These calculated values have been blurred a little, so none is exact

When the Ti-Zn pair (Ti_Al–Zn_Al) in wurtzite aluminum nitride is calculated with approximate HSE06, the E(+1/0) - E_VBM is 0.58 eV.
When a missing N atom (v_N) in wurtzite gallium nitride is calculated with approximate HSE06, the E(+1/0) - E_VBM is 3.33 eV.
We ran approximate HSE06 on the La-N pair (La_Hf–N_O) in baddeleyite-type hafnium oxide (remark: La_Hf–N_O(+1) has rearranged away from the named sites; the host may rearrange around La_Hf–N_O(+1); La_Hf–N_O(0) has rearranged away from the named sites; the host may rearrange around La_Hf–N_O(0)) and found that its E(+1/0) - E_VBM is 2.06 eV.
When the Al-Mg pair (Al_Si–Mg_Si) in quartz (silica) in P3_221, trigonal is calculated with approximate HSE06 (remark: the host may rearrange around Al_Si–Mg_Si(+2); the host may rearrange around Al_Si–Mg_Si(+1)), the E(+2/+1) - E_VBM is -0.22 eV.
We ran approximate HSE06 on the Si-Ta pair (Si_Hf–Ta_Hf) in HZO (HfZrO4) in Pc, monoclinic (ordered alloy structure) and found that its E(+2/+1) - E_VBM is 0.64 eV.
We ran approximate HSE06 on the S-S pair (S_C–S_C) in cubic diamond (carbon) and found that its E(+2/+1) - E_VBM is 2.87 eV.
We ran approximate HSE06 on a vacancy of Sc next to interstitial H in cubic Sc2O3 in Ia-3 and found that its E(−2/−4) - E_VBM is 5.25 eV.
We ran approximate HSE06 on the Ti-H pair (Ti_Ga–H_i) in β-gallium oxide in C2/m, monoclinic and found that its E(+2/+1) - E_VBM is 3.11 eV.
When the Si-F pair (Si_Zr–F_i) in monoclinic zirconia is calculated with approximate HSE06 (remark: the host may rearrange around Si_Zr–F_i(0); Si_Zr–F_i can rearrange into a lower defect), the E(0/−1) - E_VBM is 0.58 eV.
When Be on In's site in bixbyite In2O3 in Ia-3 is calculated with approximate HSE06, the E(0/−1) - E_VBM is 1.18 eV.